Properties predicted by machine learning for materials that may not exist (not calculations)

monolayer MoSi₂N₄ contacted by Pt(111); ML-r2SCAN+rVV10 with HSE06 band edges (remark: this method failed a lab check); E_c − E_F at the interface 1.4 eV
MgIr2 on diamond(111); ML-r2SCAN with HSE06 band edges (remark: this method failed a lab check); E_c − E_F at the interface 4.2 eV
LaₓY₁₋ₓScO₃ (x = 0.5)–KTaₓNb₁₋ₓO₃ (x = 0.25) heterointerface on a (001) BaSn₀.₇₅Ge₀.₂₅O₃ substrate; an ML model of a dielectric-dependent hybrid+SOC (remark: this method failed a lab check); valence band step from the second layer to the first layer -0.2 eV
amorphous zinc silicon gallium oxide (Si/(Zn+Si+Ga) = 0.28, Ga/(Zn+Si+Ga) = 0.25); ML-r2SCAN+rVV10 (remark: a learned potential made the glass); density (d) 4.3 g/cc